Estimated by a model fitted to DFT

Fm-3m PtIn2(110) on Pnma Ir2Si(001) was studied in ML-r2SCAN+rVV10, where its work of separation equals 2.6 J/m².
Within ML-r2SCAN+rVV10, a hcp Os(0001)/cubic GeTe(110) junction (remark: this method failed a lab check: work of separation) is found to have a work of separation of 2.3 J/m².
Ti(0001) on MgGa2O4(001) (spinel structure) was studied in ML-r2SCAN+rVV10 (remark: this method failed a lab check: a work of adhesion's change between two substrates), where its work of separation equals 2.6 J/m².
a cubic LaNi2(110)/cubic YPd3(110) junction was studied in ML-r2SCAN+rVV10, where its work of separation equals 3.2 J/m².
Within ML-r2SCAN+rVV10, P4/mmm CuAu(110) on Pm-3m ZrRu(110) is found to have a work of separation of 3.5 J/m².
Within ML-r2SCAN+rVV10, F-43m LiAlSi(100) on Pnma SrHfO3(010) is found to have a work of separation of 2 J/m².
a tetragonal Ba2SnO4(001)/matlockite-type PbBrF(001) junction was studied in ML-r2SCAN+rVV10, where its work of separation equals 0.3 J/m².
Within ML-r2SCAN+rVV10, a fcc Cu(111)/orthorhombic V2MoO8(010) junction (remark: this method failed a lab check: work of separation) is found to have a work of separation of 1.4 J/m².
Within ML-r2SCAN+rVV10, a cubic TiN(100)/orthorhombic Ba3P4(010) junction (remark: this method failed a lab check: work of separation) is found to have a work of separation of 0.7 J/m².
Within ML-r2SCAN+rVV10, a C49 ZrSi2(001)/cubic TiRu(110) junction is found to have a work of separation of 3.9 J/m².
a cubic K2Se(110)/cubic CuCl(110) junction was studied in ML-r2SCAN+rVV10, where its work of separation equals 0.7 J/m².
Within ML-r2SCAN+rVV10, a cubic GaSb(100)/rock-salt NaI(110) junction is found to have a work of separation of 0.3 J/m².